Hf$_{3}$TaGe$_{2}$N$_{7}$ in C2/c was studied in ML-r²SCAN, where its width of the widest forbidden frequency range between phonon bands equals 28 cm-1.